Learned estimates of DFT results for real and hypothetical materials (not simulated directly).

With ML-DFT (r2SCAN), we obtain for CrNb on amorphous ZrO2 (remark: a learned potential made the glass; this method failed a lab check) a WF_eff of 3.91 eV.

Calculations on a Si3Rh electrode on ZrO2 with ML-DFT (r2SCAN) (remark: a learned potential made the glass; this method failed a lab check) yield a WF_eff of 3.84 eV.

Calculations on an AuBe electrode on ZrO2, interfacial oxygen 4.5 nm⁻² with ML-DFT (r2SCAN) (remark: a learned potential made the glass; this method failed a lab check) yield a WF_eff of 4.11 eV.

With ML-DFT (r2SCAN), we obtain for an Ir3Sn electrode on ZrO2 (remark: a learned potential made the glass; this method failed a lab check) a WF_eff of 4.57 eV.